Output of a DFT surrogate (not first-principles results).

Q: What does ML-DFT-r2SCAN give for amorphous silicon yttrium oxynitride (Si0.77Y0.23O0.942N0.628) (remark: a learned potential made the glass)?
A: The ΔE_form is -2.30 eV/atom.

Q: What does ML-r²SCAN+D3 give for amorphous S0.6Si0.25Se0.1Sb0.05 (remark: a learned potential made the glass)?
A: The ΔE_form is -0.47 eV/atom.

Q: What does ML-r²SCAN+D3 give for amorphous Se0.43S0.39Ga0.09Si0.09 (remark: a learned potential made the glass)?
A: The ΔE_form is -0.21 eV/atom.

Task: estimate the ML-DFT-r2SCAN result for amorphous Si52Al26Ta14Sc8 oxynitride with 6% N (remark: a learned potential made the glass).
Answer: ΔE_form -2.88 eV/atom